Output of a DFT surrogate (not first-principles results)

We ran ML-r2SCAN meta-GGA on Ni₂GeC (Pbcm) and found that its estimated energy gap is 0.0 eV.

When SeS₇ (P1) is calculated with ML-r2SCAN and r2SCAN+rVV10, the static dielectric constant ε_0 is 5.2.